* CoAl(110) coating on corundum-type In2O3(01−12): ML-r²SCAN+rVV10 with HSE06 band edges electron injection barrier -0.44 eV
* Ti6InBi2Sb3Pd4Au2 in I-42d, no. 122, at 300 K: ML-r2SCAN monoisotopic lattice thermal conductivity 5.4 W/m·K
* MgS2 in C2/c: ML-r2SCAN hole effective mass mh* 1.03 m0
* ordered BaMg0.25Zn0.75 (103) in P4/mmm, no. 123: ML-RPBE ΔE_OH* (RPBE) -1.66 eV
* Ga3Cu5Ge2S10 in I4/mcm, no. 140: ML-r²SCANh static dielectric constant 10.5
* Zn3Ga2Al3 in Cmcm, no. 63: ML-r2SCAN ΔEf 0.10 eV per atom
* melt-quenched amorphous Bi29.9Si8.4O61.7: ML-r²SCAN+rVV10 (remark: a learned potential made the glass) modulus of elasticity 48.8 GPa
* HfZr3Ti2Al2C in C2/m, no. 12: ML-r2SCAN ΔEf -0.50 eV per atom
* C9Li13NO3 in P-1, no. 2: ML-r²SCAN+rVV10 hole effective mass mh* 2.58 m0
* ZnAs3 (112) in P4_2/mmc, no. 131: ML-r2SCAN work function φ 4.87 eV
* CsCr3S3 (10-10) in P6_3/m, no. 176: ML-r2SCAN surface energy 0.21 J m-2
* interface of GaAsP (18.75% P) with AlGaP (75% Al), coherently strained to (001)-oriented InP: ML-HSE06 with spin–orbit coupling (remark: this method failed a lab check) band offset VBM(GaAs0.8125P0.1875) − VBM(Al0.75Ga0.25P) 0.61 eV